Within ML-r²SCAN, NaBiOSe (space group No. 129) (remark: without LO-TO splitting) is found to have a highest zone-center phonon of 450 cm⁻¹.
single-layer PdS2 on a Co(0001) electrode was studied in ML-r2SCAN+rVV10 with HSE06 band edges (remark: this method failed a lab check), where its electron barrier equals 0.76 eV.